The numbers that follow are not calculations or measurements: all are machine-learned estimates of what the specified method would give. Some random noise has been added.

The film-substrate work of separation (including relaxation, with the impurity remaining on the surface where it is more stable) that ML-estimated DFT-r2SCAN assigns to Ru(0001) on Zr-terminated ZrB₂(0001) with aluminum impurities at 6.4e14 cm⁻² trapped beneath the film (remark: not checked against measurements) is 2.80 J/m^2.
The predicted complex binding energy (positive = bound) for neutral defects for the Liᵢ-Ptᵢ associate in zinc-blende Si₀.₅Ge₀.₅ (chemically ordered alloy), using ML-estimated DFT-HSE06, is about 1.0 eV.
If ML-estimated DFT-HSE06 is used for a nearest-neighbor Na_Si–Taᵢ pair in zincblende SiGe (ordered arrangement of the alloy atoms), the resulting binding energy for neutral defects (positive if bound) is about 2.3 eV.
Property: binding energy (positive if they attract) (between neutral defects); system: the ($\mathrm{Hf_{i}}$–$\mathrm{Mo_{i}}$) defect complex in zinc-blende CdTe (F$\bar{4}$3m); ML-estimated DFT-HSE06 value: 2.3 eV.
For Bi on Ge's site next to interstitial H in alpha-quartz GeO2 (P3121), the E_bind (energy released on pairing) for neutral defects at the ML-estimated DFT-HSE06 level of theory is about 2.06 eV.
[ML-estimated DFT-HSE06] The binding energy (positive if they attract) (between neutral defects) for the complex formed by a Ba atom occupying a Si lattice site and a Zr atom occupying a Si lattice site in zinc-blende SiGe (F-43m, ordered alloy) is 1.17 eV.
For the segregation energy per dopant atom of selenium at a site normally held by Ge at the interface that Ge(100) forms with NbPd₃ (remark: an idealized interface), ML-estimated DFT-r2SCAN yields about -1.98 eV.
Property: binding energy (positive if they attract) (between neutral defects); system: a pair made of a cobalt atom occupying a zirconium lattice site and a zirconium interstitial in monoclinic zirconia; ML-estimated DFT-HSE06 value: 7.8 eV.
The ML-estimated DFT-r2SCAN prediction for the dopant segregation energy (best interface site relative to the semiconductor interior, negative if the interface is preferred) of an extra carbon atom between lattice sites at the plane of contact between ZrGe and Si(100) (remark: an idealized interface) is -3.5 eV.
For reference, the ML-estimated DFT-HSE06 interstitial-to-cluster binding energy for a single oxygen interstitial added to a vacancy whose nearest neighbours include four C in diamond-cubic Ge (Fd-3m) (remark: all defects neutral) is about 1.59 eV.
Question: For Se on O's site next to interstitial Au in ceria (CeO2) (Fm-3m), what is the binding energy (positive if they attract) (between neutral defects) in ML-estimated DFT-HSE06? Answer: 0.7 eV.
If ML-estimated DFT-r2SCAN is used for an extra platinum atom between lattice sites where CoSi (FeSi type) meets Si(110) (remark: an idealized interface), the resulting interface segregation energy (lowest-energy interface site minus semiconductor bulk site) is -2.7 eV.
The value we adopt for the ML-estimated DFT-r2SCAN work of separation of Ca(001)/Hf-terminated HfB₂(0001) with sulfur at a dose of 8.6e14 cm^-2 between film and substrate (remark: not checked against measurements) is 1.9 J/m^2.
Entry for C on the As site neighboring Ba on the Ga site in cubic GaAs: ML-estimated DFT-HSE06 binding energy (positive if they attract) (between neutral defects) = 0.65 eV.
ML-estimated DFT-r2SCAN puts the best-site segregation energy for the amorphous La₀.₆Al₀.₄O₁.₅/Ge(100) interface with silicon on a host lattice site (remark: an idealized interface; a learned potential made the glass) at -1.74 eV.
The binding energy (positive if they attract) (between neutral defects) that ML-estimated DFT-HSE06 assigns to a palladium interstitial defect adjacent to tungsten substituting for boron in hexagonal BN is about 1.2 eV.
Next is substitutional boron at the interface that Ge(100) forms with Rh (fcc) (remark: an idealized interface), where ML-estimated DFT-r2SCAN puts the interface segregation energy at -0.24 eV.
